# Predictions of a model fitted to DFT for known or invented materials (not first-principles results)

Fe2SBr2 (Ibam); ML-r2SCAN+U; formation energy from the elements: -0.63 eV/atom